Estimates from a network trained on simulations for materials that may not exist (not simulated directly):

Q: What does ML-r²SCAN give for AcIr₂Ga₄ in No. 62?
A: The plasma energy is 3.38 eV.

Task: estimate the ML-r²SCAN result for ScZrZn₁₇ in No. 1.
Answer: plasma energy 3.83 eV

Q: What does ML-r²SCAN give for V₃MnIr₄ in No. 74?
A: The plasma energy is 3.88 eV.

Task: estimate the ML-r²SCAN result for ScTiSi₂ in No. 38.
Answer: plasma energy 3.20 eV

Q: What does ML-r²SCAN give for Ta₆Be₄NbCo₅Pd₂ in No. 71?
A: The plasma energy is 2.51 eV.

Q: What does ML-r²SCAN give for Au6Zn5Ga in Cmmm?
A: The plasma energy is 8.38 eV.

Task: estimate the ML-r²SCAN, from the Fermi surface result for Mg₄SnBi in No. 15.
Answer: directionally averaged Drude plasma energy 3.81 eV

Task: estimate the ML-r²SCAN result for Zn₂CoCuRh₂ in No. 72.
Answer: plasma energy 3.94 eV

Task: estimate the ML-r²SCAN result for Nb₈In₄Ni₃Pt₁₅ in No. 1.
Answer: plasma energy 1.95 eV

Q: What does ML-r²SCAN give for CaIrS₃ in No. 62?
A: The plasma energy is 1.68 eV.

Q: What does ML-r²SCAN give for SrZn₁₁GePd₂Au₁₄ in No. 44?
A: The plasma energy is 4.60 eV.

Task: estimate the ML-r²SCAN result for AlZn₇Ga₃₂IrRh₇ in No. 156.
Answer: plasma energy 3.65 eV